Learned estimates of DFT results.

## TiSi₂(111) (Fddd) deposited on trigonal SrMg₂As₂(0001), coincidence cell 3
ML-r2SCAN+rVV10 with HSE06 band edges results
remark: this method failed a lab check
n-SBH: 0.93 eV